## cubic MgBe3Se4 (space group P-43m, no. 215), Se-on-Be antisite (Se(Be))
ML-HSE results
remark: further charges may be stable
(0/-) acceptor level above the valence band: 2.2 eV